## ErPt2 on O-terminated diamond(110)
ML-r2SCAN with HSE06 band edges results
remark: this method failed a lab check; 4f levels left out
barrier height ΦBn: 3.76 eV

## Y6Ti3B2P12O48 (space group P-1)
ML-r2SCAN results
CBM effective mass: 38 m_0

## GaGe₄V₂₀S₄₀ (space group I-4), (101) slab
ML-r2SCAN+rVV10 results
valence band maximum below the vacuum level: 5.29 eV

## Pr₂Ge₂O₇ (space group Fd-3m)
ML-r2SCAN results
effective hole mass: 2.38 m_0

## InAs/GaSb₀.₇₅As₀.₂₅ on InP(001)
ML-HSE06 + spin-orbit coupling results
remark: this method failed a lab check
barrier height for electrons going from the first layer to the second layer: 0.80 eV

## MgCN2 (space group R-3m), Cu on Mg's site
ML-DD-RSH-CAM results
remark: further charges may be stable
E(0/1−) - E_VBM: 3.27 eV

## Ta(110) on top of La₂O₂Se(01-11)
ML-r2SCAN+rVV10 with HSE06 band edges results
remark: this method failed a lab check
barrier height ΦBn: 0.66 eV

## Be₂Ir₂Ca (space group I4/mmm), Be vacancy migration, path: the easiest
ML-r2SCAN on a learned potential's paths results
activation energy for migration: 1.85 eV

## Y2In on β-Ga2O3(100)
ML-r2SCAN results
interfacial energy per unit area (γ_int): -5.82 J m-2

## Cu2CdSiSeS3 (space group Cm), Li on Cd's site
ML-r2SCAN with HSE06 band edges results
remark: further charges may be stable
E(1+/0) - E_VBM: 0.01 eV

## amorphous zirconium silicon hafnium oxide (Zr₀.₆₁Si₀.₂₂Hf₀.₁₇O₂)
ML-r2SCAN+rVV10 results
remark: a learned potential made the glass
formation energy E_f: -3.51 eV/atom

## Au₂Y₈CaBa (space group R-3m)
ML-r2SCAN results
intraband plasma frequency: 1.66 eV

## ZnMg₃O₄ (space group P4/mmm), substitutional N on the O site (NO), Δμ at the growth limit of lowest defect ΔHf
ML-r2SCAN with HSE06 band edges results
remark: further charges may be stable
formation energy with the Fermi level at midgap: 2.17 eV

## CuLiO (space group I4/mmm), substitutional N on the O site (NO)
ML-r2SCAN with HSE06 band edges results
remark: further charges may be stable
E(0/1−) - E_VBM: 1.00 eV

## a-InTiAlLaOx (In:Ti:Al:La = 74:14:7:5)
ML-r2SCAN+rVV10 results
remark: a learned potential made the glass
formation energy E_f: -2.23 eV/atom

## SiO₂(100) [I-42d]/Sc₂O₃(100) junction
ML-r2SCAN+rVV10 with HSE06 band edges results
barrier height for holes going from the film to the substrate: -1.42 eV

## In₅CuSr (space group P4bm), (110) slab
ML-r2SCAN results
γ_surf: 0.63 J m-2

## AlPO4 (space group P3121), Cl on O's site, in the growth that favours it most
ML-r2SCAN with HSE06 band edges results
remark: further charges may be stable
formation energy with the Fermi level at midgap: 1.97 eV

## amorphous Si65B26Mg9 oxynitride with 67% N
ML-r2SCAN with HSE06's shift results
remark: a learned potential made the glass; this method failed a lab check
predicted Tauc gap: 4.77 eV

## InGaBa₂O₅ (space group Imma)
ML-r2SCAN+U and HSE06 results
electronic contribution to the dielectric constant: 3.75

## a-Ga-Si-O-N (cation ratio Ga:Si = 55:45, N/(N+O) = 0.5)
ML-r2SCAN with HSE06's shift results
remark: a learned potential made the glass; this method failed a lab check
predicted Tauc gap: 3.68 eV

## ZnCd₂Se₃ (space group Imm2), substitutional Cr on the Zn site (CrZn)
ML-HSE06 results
remark: further charges may be stable
E(0/1−) - E_VBM: 1.81 eV

## K6Si2O7 (space group P21/c)
ML-r2SCAN results
predicted bandgap: 4.16 eV

## Pd₃SnP₄O₁₆ (space group P-4m2)
ML-r2SCAN+U results
CBM effective mass: 1.80 m_0

## YPd4 (space group Imma)
ML-r2SCAN results
bulk elastic modulus: 142 GPa

## β-Al1.5In0.5O3/β-Al0.75In0.5Ga0.75O3 on β-Ga2O3(010)
an ML model of a dielectric-dependent hybrid + spin-orbit coupling results
remark: this method failed a lab check
barrier height for holes going from the first layer to the second layer: -0.27 eV

## TaN(10-11) [P-62m]/Ac(110) stack
ML-r2SCAN+rVV10 results
remark: this method failed a lab check
work of separation: 2.34 J m-2

## RbCl(100)/rhombohedral InSe(0001) stack
ML-r2SCAN+rVV10 results
remark: this method failed a lab check
work of separation: 0.19 J m-2

## CuS(0001) on top of BP(110)
ML-r2SCAN+rVV10 with HSE06 band edges results
remark: this method failed a lab check
barrier height ΦBn: 1.07 eV

## a-Ga–Te–Se (41 at.% Ga, 8 at.% Te and 51 at.% Se)
an ML model of a learned potential results
density: 4.57 g cm⁻³

## RhPd3Cd4 (space group P4/mmm)
ML-r2SCAN results
bulk elastic modulus: 136 GPa

## CrHgNa (space group C2/m), (10-1) slab
ML-r2SCAN+rVV10 results
γ_surf: 0.64 J m-2